Calculated results with some random noise added

1. monoclinic HfO2 (P21/c), Nb on Hf's site next to Sc on Hf's site: approximate HSE06 (-/2-) double acceptor level above the valence band 4.64 eV
2. wurtzite GaN (P63mc), Mn on Ga's site next to P on N's site: approximate HSE06 pair binding energy (positive = bound) for neutral pair from neutral constituents 0.33 eV